Rough figures, taken from calculations and perturbed at random

monoclinic ordered Hf$_{0.5}$Zr$_{0.5}$O$_{2}$ (space group Pc), complex formed by Al replacing Hf and Ta replacing Hf (Al$_\text{Hf}$–Ta$_\text{Hf}$), an ordered alloy
functional: approximate HSE06
binding energy (positive if they attract) (Fermi level at mid-gap): 0.6 eV

β-Si$_{3}$N$_{4}$, complex formed by Hf replacing Si and Mg replacing Si (Hf$_\text{Si}$–Mg$_\text{Si}$)
functional: approximate HSE06
binding energy (positive if they attract) (between neutral defects): 0.19 eV

monoclinic Ga$_{2}$O$_{3}$, complex formed by Mg replacing Ga and Sn replacing Ga (Mg$_\text{Ga}$–Sn$_\text{Ga}$)
functional: approximate HSE06
binding energy (positive if they attract) (between neutral defects): 3.94 eV

o-HfO$_{2}$ (space group Pca2$_{1}$), complex formed by F replacing O and Y replacing Hf (F$_\text{O}$–Y$_\text{Hf}$)
functional: approximate HSE06
binding energy (positive if they attract) (between neutral defects): 4.79 eV

monoclinic ZrO$_{2}$ (space group P2$_{1}$/c), complex formed by Sr replacing Zr and Ti replacing Zr (Sr$_\text{Zr}$–Ti$_\text{Zr}$)
functional: approximate HSE06
remark: the host may rearrange around Sr_Zr–Ti_Zr(0); the host may rearrange around Sr_Zr(+2); the host may rearrange around Ti_Zr(+2)
binding energy (positive if they attract) (Fermi level at the host's own trapped hole's level): -0.02 eV

c-Si, complex formed by B at a substitutional site and Te at a substitutional site (B$_\text{Si}$–Te$_\text{Si}$)
functional: approximate HSE06
binding energy (positive if they attract) (B_Si(-1) + Te_Si(+2) → B_Si–Te_Si(+1)): 0.95 eV

wurtzite GaN (space group P6$_{3}$mc), complex formed by C replacing Ga and C replacing Ga (C$_\text{Ga}$–C$_\text{Ga}$)
functional: approximate HSE06
binding energy (positive if they attract) (between neutral defects): 2.53 eV

zinc-blende BAs, complex formed by Be replacing B and Be replacing B (Be$_\text{B}$–Be$_\text{B}$)
functional: approximate HSE06
binding energy (positive if they attract) (Be_B(-1) + Be_B(-1) + 2 h⁺ → Be_B–Be_B(0)): 0.44 eV